At the ML-r2SCAN+rVV10 level, monolayer PtS2 on TiS2 shows an unrelaxed W_sep of 0.26 J m⁻².